Rough figures, taken from calculations and perturbed at random

crystal & space group & case & method & remark & result \\
\hline
SnO & P4/nmm & interstitial Zn atom in the +2 charge state, tetragonal & approximate r2SCAN & - & migration enthalpy (within the (0 0 1) plane) 0.69 eV \\
HfSiO4 & - & interstitially diffusing Ge carrying total charge 0, zircon-type & approximate r2SCAN & The lowest form's or the saddle's largest moves, in the smaller cell and then in HSE06, add up to over 0.8 Å, so HSE06's value is less sure & migration barrier (along [0 0 1]) 0.13 eV \\